Output of a DFT surrogate for known or invented materials (not calculations)

Compound & Space group & System & Functional & Remark & Result \\
\hline
copper zirconate & Pmma, orthorhombic & - & ML-PBEsol+U & - & static permittivity 21 \\
MgSn2O5 & Cmcm, orthorhombic & interstitial H atom & ML-r2SCAN with HSE06 band edges & further charges may be stable & transition level above valence band (+1/0) 3.6 eV \\
K2SnO2 & I4/mmm, tetragonal & - & ML-DFT-r2SCAN & without LO-TO splitting & top optical phonon 631 cm⁻¹ \\
CaHgSn2P2 & P-3m1, trigonal & - & ML-DFT-r2SCAN & - & shear modulus 16 GPa \\